Output of a DFT surrogate for possibly hypothetical materials:

Calculations on one silicon and one tantalum atom with their lattice sites swapped in TaSiGe [P4₂/n, No. 86] (charge: 0) with ML-r2SCAN meta-GGA yield an E_f (close antisite pair) of 4.0 eV.

With ML-r2SCAN meta-GGA, we obtain for one carbon and one palladium atom with their lattice sites swapped in palladium carbide Pd₁₆C [Im-3m, No. 229] (charge: 0) an E_f (close antisite pair) of 3.8 eV.

Calculations on one niobium and one molybdenum atom with their lattice sites swapped in niobium molybdenum oxide Nb₂MoO₈ [P4, No. 75] (charge: 0) with ML-r2SCAN meta-GGA yield an E_f (close antisite pair) of 1.2 eV.

With ML-r2SCAN+rVV10, we obtain for Ga and Sb on each other's sites in GaSb [F-43m] (charge: 0) an E_f (close antisite pair) of 1.4 eV.

With ML-r2SCAN meta-GGA, we obtain for one tin and one scandium atom with their lattice sites swapped in ytterbium scandium tin phosphide Yb₃Sc₃Sn₄P₄ [P-3m1, No. 164] (charge: 0) an E_f (close antisite pair) of 2.5 eV.

With ML-r2SCAN meta-GGA, we obtain for one antimony and one calcium atom with their lattice sites swapped in CaSb₂S₄ [C2, No. 5] (charge: 0) an E_f (close antisite pair) of 0.7 eV.

With ML-r2SCAN+rVV10, we obtain for one molybdenum and one tellurium atom with their lattice sites swapped in molybdenum(IV) telluride (MoTe₂) [R3m, No. 160] (charge: 0) an E_f (close antisite pair) of 6.3 eV.

Calculations on one ruthenium and one tin atom with their lattice sites swapped in TiCr₂Sn₂Ru₄O₂₀ [P-1, No. 2] (charge: 0) with ML-r2SCAN meta-GGA yield an E_f (close antisite pair) of -0.1 eV.

Calculations on one phosphorus and one silicon atom with their lattice sites swapped in SiP₄Se₈ [F-43m, No. 216] (charge: 0) with ML-r2SCAN+rVV10 yield an E_f (close antisite pair) of 0.8 eV.

Calculations on Si and Li on each other's sites in Li3GaSiO5 [Pna21] (charge: 0) with ML-r2SCAN meta-GGA yield an E_f (close antisite pair) of 3.6 eV.

Calculations on one silicon and one ruthenium atom with their lattice sites swapped in calcium ruthenium silicide CaRu₂Si₂ [I4/mmm, No. 139] (charge: 0) with ML-r2SCAN meta-GGA yield an E_f (close antisite pair) of 3.4 eV.

With ML-r2SCAN meta-GGA, we obtain for one tin and one palladium atom with their lattice sites swapped in Pd-Sn compound PdSn₂ [Pa-3, No. 205] (charge: 0) an E_f (close antisite pair) of 1.8 eV.